Estimated by a model fitted to DFT

Task: estimate the ML-r²SCAN+rVV10 result for a film of orthorhombic Ir3Si4(100) on L10 NbIr(100).
Answer: interface separation energy 5.09 J/m^2

Q: What does ML-r²SCAN+rVV10 give for a film of cubic Ir(100) on rhombohedral NaInSe2(10-14) (remark: this method failed a lab check: work of separation)?
A: The interface separation energy is 1.98 J/m^2.

Task: estimate the ML-r²SCAN+rVV10 result for a film of monoclinic ZnAs2(100) on cubic Cu3NbSe4(100).
Answer: interface separation energy 0.65 J/m^2

Task: estimate the ML-r²SCAN+rVV10 result for a film of cubic Fe(110) on hexagonal MoN(10-11).
Answer: interface separation energy 3.8 J/m^2

Task: estimate the ML-r²SCAN+rVV10 result for Pm-3m YMg(111) on Fm-3m Co2FeAl(111).
Answer: interface separation energy 3.28 J/m^2

Task: estimate the ML-r²SCAN+rVV10 result for a film of tetragonal Sn(100) on monoclinic Gd3BiO3(001) (remark: this method failed a lab check: work of separation).
Answer: interface separation energy 0.87 J/m^2

Q: What does ML-r²SCAN+rVV10 give for a film of D03 LaMg3(111) on cubic TiIr3(110)?
A: The interface separation energy is 4.06 J/m^2.

Task: estimate the ML-r²SCAN+rVV10 result for a film of cubic Ca3SnO(100) on β-TeO3(10-11).
Answer: interface separation energy 3.99 J/m^2

Task: estimate the ML-r²SCAN+rVV10 result for a film of bcc V(110) on trigonal Li2CeP2(0001) (remark: this method failed a lab check: work of separation).
Answer: interface separation energy 2.25 J/m^2

Q: What does ML-r²SCAN+rVV10 give for a film of tetragonal FePt(001) on cubic RhSi(111)?
A: The interface separation energy is 3.88 J/m^2.

Q: What does ML-r²SCAN+rVV10 give for a film of TaN(11-20) (P-62m) on B2 PrMg(110)?
A: The interface separation energy is 2.82 J/m^2.

Task: estimate the ML-r²SCAN+rVV10 result for Pm-3m SrTl(110) on I-42d AgGaSe2(110) (remark: this method failed a lab check: work of separation).
Answer: interface separation energy 1.25 J/m^2